Estimated by a model fitted to DFT

surrogate r2SCAN+rVV10 run on cobalt monogermanide (100)/ferroelectric orthorhombic zirconia(110) junction (remark: this method failed a lab check: work of separation) finished: work of separation per unit area = 1.75 J/m^2
surrogate r2SCAN+rVV10 run on hafnium(10-11)/Pd3S(001) junction finished: work of separation per unit area = 4.27 J/m^2
surrogate r2SCAN+rVV10 run on titanium monosilicide (210)/tetragonal molybdenum dioxide (001) junction finished: work of separation per unit area = 2.65 J/m^2
surrogate r2SCAN+rVV10 run on Ibam Ba2ZnAs2(110) on Pmn21 Cu2HgSiS4(010) finished: work of separation per unit area = 0.7 J/m^2
surrogate r2SCAN+rVV10 run on gallium antimonide (110)/copper gallium sulfide (110) junction finished: work of separation per unit area = 0.53 J/m^2
surrogate r2SCAN+rVV10 run on iron monostannide (20-21)/thallium(10-10) junction finished: work of separation per unit area = 1.12 J/m^2
surrogate r2SCAN+rVV10 run on bismuth(01-12)/ScPtSb(110) junction (remark: this method failed a lab check: work of separation) finished: work of separation per unit area = 1.2 J/m^2
surrogate r2SCAN+rVV10 run on Ti5Al2C3(0001)/iron palladium (101) junction finished: work of separation per unit area = 4.49 J/m^2
surrogate r2SCAN+rVV10 run on Fm-3m Co(110) on Pm-3m SrHg(100) finished: work of separation per unit area = 2.13 J/m^2
surrogate r2SCAN+rVV10 run on Ir3Si4(100)/sodium chloride (110) junction (remark: this method failed a lab check: work of separation) finished: work of separation per unit area = 0.46 J/m^2
surrogate r2SCAN+rVV10 run on nickel germanide (011)/ScAlCO(01-12) junction (remark: this method failed a lab check: work of separation) finished: work of separation per unit area = 1.39 J/m^2
surrogate r2SCAN+rVV10 run on titanium(10-10)/platinum diselenide (0001) junction finished: work of separation per unit area = 2.95 J/m^2
surrogate r2SCAN+rVV10 run on niobium(110)/aluminum tetraoxycarbide (010) junction (remark: this method failed a lab check: work of separation) finished: work of separation per unit area = 1.75 J/m^2
surrogate r2SCAN+rVV10 run on molybdenum diboride (01-12)/ThRh3(111) junction finished: work of separation per unit area = 3.97 J/m^2
surrogate r2SCAN+rVV10 run on Be(0001) on VB(101) (CrB structure) (remark: this method has passed no lab check, and failed one on pairs that react) finished: interface separation energy = 3.64 J/m^2
surrogate r2SCAN+rVV10 run on V3B2(100)/monoclinic molybdenum dioxide (100) junction finished: work of separation per unit area = 2.65 J/m^2